Estimated by a model fitted to DFT

Sr<sub>3</sub>SiO(100)/Sr<sub>2</sub>SnS<sub>4</sub>(010) was studied in ML-r²SCAN+rVV10, where its work of separation equals 1.36 J/m².
LaZn<sub>5</sub>(0001)/SrIn<sub>2</sub>P<sub>2</sub>(0001) was studied in ML-r²SCAN+rVV10 (remark: this method failed a lab check: work of separation), where its work of separation equals 2 J/m².
Bi<sub>2</sub>Al<sub>4</sub>O<sub>9</sub>(010)/Sr<sub>3</sub>V<sub>2</sub>O<sub>8</sub>(01-12) was studied in ML-r²SCAN+rVV10, where its work of separation equals 0.75 J/m².
I4/mmm NbPd3(001) on Fm-3m HoS(100) was studied in ML-r²SCAN+rVV10, where its work of separation equals 2.86 J/m².
Within ML-r²SCAN+rVV10, R-3c AlF3(01-12) on Pnma BaBr2(100) is found to have a work of separation of 0.95 J/m².
Within ML-r²SCAN+rVV10, Zn<sub>2</sub>SnO<sub>4</sub>(001) [spinel (100)]/Ba<sub>2</sub>PbO<sub>4</sub>(001) is found to have a work of separation of 1.74 J/m².
Within ML-r²SCAN+rVV10, Ta(110)/monazite-structured LaPO<sub>4</sub>(010) (remark: this method failed a lab check: a work of adhesion's change between two substrates) is found to have a work of separation of 0.93 J/m².
Pb(100)/Cd(0001) was studied in ML-r²SCAN+rVV10, where its work of separation equals 0.89 J/m².
Within ML-r²SCAN+rVV10, hexagonal C(0001)/Nb<sub>3</sub>Au(111) is found to have a work of separation of 1.16 J/m².
R-3c Ni3C(01-12) on Fm-3m Li3Sb(110) was studied in ML-r²SCAN+rVV10 (remark: this method failed a lab check: work of separation), where its work of separation equals 2.32 J/m².
Within ML-r²SCAN+rVV10, Pnma SrZnO2(100) on R-3m SrCN2(01-12) is found to have a work of separation of 0.49 J/m².
Mo<sub>3</sub>Ge(111)/Ni<sub>3</sub>N(0001) was studied in ML-r²SCAN+rVV10, where its work of separation equals 4.39 J/m².
P4/mmm PdHg(101) on Fm-3m DyH2(111) was studied in ML-r²SCAN+rVV10, where its work of separation equals 2 J/m².
YGe<sub>3</sub>(010)/Cu<sub>2</sub>CdGeTe<sub>4</sub>(001) was studied in ML-r²SCAN+rVV10 (remark: this method failed a lab check: work of separation), where its work of separation equals 1.86 J/m².
Within ML-r²SCAN+rVV10, PtAl(110)/OsSi(110) (remark: this method failed a lab check: work of separation) is found to have a work of separation of 4.57 J/m².
Within ML-r²SCAN+rVV10, Pbcn V2C(110) on R-3m PdCoO2(01-12) is found to have a work of separation of 4.26 J/m².